According to ML-HSE06, Nb$_2$V$_2$GeSe$_8$ [I4/mmm] has a predicted band gap of 0.00 eV.
According to ML-HSE06, Sr$_2$LaNbN$_4$ [P$\bar{4}$2$_1$c] has a predicted band gap of 2.71 eV.
At the ML-GW (G0W0 from r2SCAN) level, Si$_2$O(BO$_3$)$_2$ [C2] shows a predicted band gap of 9.74 eV.
According to ML-HSE06, SrSnI$_4$ [C2/m] has a predicted band gap of 2.89 eV.